Note: every value here is a machine-learned estimate of the named method's result; none was calculated or measured. Some random noise has been added.

If you need the impurity-modified work of separation for Ga2O3(100) (β-gallia structure) covered first with 7.6 atoms of O per square nanometre and then with Cu(111) (remark: this method failed a lab check: a work of adhesion's change between two substrates), ML-estimated r2SCAN+rVV10 gives about 1.1 J/m2.
Modelling the Sc_i defect in the interfacial region of Y5Ge3/Si(001) (remark: an idealized interface) with ML-estimated r2SCAN, one finds that the minimum segregation energy (interface minus semiconductor interior, at the most favourable site) is -1.7 eV.
ML-estimated r2SCAN predicts the segregation energy per atom (most stable interface position minus a position inside the semiconductor) for a single Au interstitial at the plane of contact between Be5Au and Si(110) (remark: an idealized interface) to be about -2.33 eV.
The ML-estimated r2SCAN value of the interfacial work of separation (both surfaces relaxed, impurity retained by the one that binds it more strongly) for Cu(111) bonded to ZrO2-ended cubic perovskite-type BaZrO3(001) with 12.3 C atoms per square nanometre in between (remark: not checked against measurements) is 0.2 J/m2.
Turning to Nb(110) on CrB-type NbB(111) with 5.7 atoms of O per square nanometre where the two meet (remark: this method has passed no lab check, and failed one on pairs that react), the ML-estimated r2SCAN+rVV10 work of separation (relaxed, with the impurity staying on whichever surface gives the lower energy) amounts to 3.7 J/m².
System: the nearest-neighbour configuration of one Zr atom in place of a host Mo atom and the Hf interstitial in bulk 2H-MoS2; functional: ML-estimated HSE06; neutral complex binding energy: about 2.0 eV.
Note on a single B interstitial paired with one Ba atom in place of a host Si atom at nearest-neighbour distance in silicon (remark: all defects neutral): defect-pair binding energy with ML-estimated HSE06 is 3.34 eV.
Q: What is the ML-estimated r2SCAN+rVV10 work of separation (relaxed separated slabs minus the joined interface, per unit area, with the impurity on its preferred side) for Pb(111) on NbB(010) (CrB structure) with F at an areal density of 7.2 nm^-2 between them (remark: this method has passed no lab check, and failed one on pairs that react)? A: 0.76 J/m2.
For the dopant segregation energy for Ga at a site normally held by Si at the junction of Ni4B3 and Si(001) (remark: an idealized interface), the ML-estimated r2SCAN value is -1.1 eV.
Q: What is the ML-estimated HSE06 pair stabilization energy (energy saved by combining two neutral defects into a neutral complex) for the nearest-neighbour configuration of H at a site normally held by O and a single Cr atom replacing Hf in HfO2 (Pca21)? A: 0.70 eV.
